Crystal & Method & Remark & Electron Schottky barrier [eV] \\
\hline
film of La(0001) [P6₃/mmc] on GeTe(100) [Fm-3m] & ML-r2SCAN+rVV10 with HSE06 band edges & this method failed a lab check & 0.26 \\
I4/mmm ZrAl3(001) on Pnma GeSe(100) & ML-r2SCAN+rVV10 with HSE06 band edges & this method failed a lab check & 0.47 \\
film of NbAs(103) [I4₁md] on NiPS₃(001) [C2/m] & ML-r2SCAN+rVV10 with HSE06 band edges & this method failed a lab check & 1.05 \\
Pnma ZrPtGe(100) on Fm-3m KBr(100) & ML-r2SCAN+rVV10 with HSE06 band edges & this method failed a lab check & 0.55 \\
film of YPt₃(100) [Pm-3m] on Bi₂GeO₅(100) [Cmc2₁] & ML-r2SCAN+rVV10 with HSE06 band edges & this method failed a lab check & 0.80 \\
film of V₆C₅(0001) [P3₁12] on Ge₂Sb₂Te₅(0001) [P-3m1], lattice match 2 & ML-r2SCAN+rVV10 with HSE06 band edges & this method failed a lab check & -0.03 \\
film of Fe₃C(110) [Pnma] on BaCu₂S₂(100) [Pnma] & ML-r2SCAN+rVV10 with HSE06 band edges & this method failed a lab check & 1.18 \\
film of NdHg(100) [Pm-3m] on Bi₂Se₃O₁₀(11-1) [C2/c] & ML-r2SCAN+rVV10 with HSE06 band edges & this method failed a lab check; 4f levels left out & 0.80 \\
film of YSi₂(11-20) [P6/mmm] on RuSb₂(010) [Pnnm] & ML-r2SCAN+rVV10 with HSE06 band edges & this method failed a lab check & -0.10 \\
Fm-3m NdS(100) on Pm-3m Na3OCl(100) & ML-r2SCAN+rVV10 with HSE06 band edges & this method failed a lab check; 4f levels left out & 0.02 \\
film of PrH₂(111) [Fm-3m] on MoSe₂(0001) [P6₃/mmc] & ML-r2SCAN+rVV10 with HSE06 band edges & this method failed a lab check; 4f levels left out & 0.40 \\
Im-3m Mo(100) on P4/mbm RbAlF4(001) & ML-r2SCAN+rVV10 with HSE06 band edges & this method failed a lab check & 5.01 \\
film of ZrH₂(112) [I4/mmm] on MgO(100) [Fm-3m] & ML-r2SCAN+rVV10 with HSE06 band edges & this method failed a lab check & 2.22 \\
film of NbSe₂(0001) [P6₃/mmc] on NdB₃O₆(10-1) [C2/c] & ML-r2SCAN+rVV10 with HSE06 band edges & this method failed a lab check; 4f levels left out & 5.30 \\
Fm-3m Cu(111) on Pnma Sn2S3(001) & ML-r2SCAN+rVV10 with HSE06 band edges & this method failed a lab check & 0.44 \\
film of TaS₂(0001) [P6₃/mmc] on BeAl₂O₄(010) [Pnma] & ML-r2SCAN+rVV10 with HSE06 band edges & this method failed a lab check & 5.51 \\